Estimates, from a fitted model

compound | ML-estimated melting point [K]
Mg2B3Ta3O14: 1700
TbAgO$_2$: 2000
Cs$_3$EuBr$_6$: 930
CaTl$_2$HBrCl$_6$: 540
Zr$_3$Mn: 1600
Li$_3$Tm$_4$TaO$_{10}$: 2000
SbBr3O: 420
NdHSe: 1800
CaGaAsO [P63mc]: 1500
Na$_2$CsAs: 870
Rb2PtBr6: 800
Yb26Ru8In9 [P4/mbm]: 1000
Cs3AlCl6: 780
TbMo: 1600
Ba$_3$SbP$_3$Se$_9$: 1100
Pd$_2$S: 1200
VO$_{12}$: 310
Rb$_2$ReH$_6$: 660
Cs3BiBr6 [Fm-3m]: 890
Sm11Al5In4S30: 1500
Gd$_{26}$Ru$_8$Si$_9$: 1400
Ni$_5$Si$_4$: 1300
Lu$_2$Se$_3$ (lutetium(III) selenide): 2000
Na8PbO6: 1200